Surrogate-model predictions

formula; functional; remark; interface separation energy [J/m2]
ScPdSb(110) covered by TmIn₃(110); ML-estimated r²SCAN+rVV10; this method failed a lab check: work of separation; 2.26